# Predictions of a model fitted to DFT (not first-principles results)

| crystal | space group | system | method | remark | defect formation energy E^f for a mid-gap Fermi level [eV] |
|---|---|---|---|---|---|
| CH5NaO6P2 | P2_1/c | phosphorus vacancy, in the growth regime where the defect forms most readily | ML-r2SCAN with HSE06 band edges | further charges may be stable | 5.50 |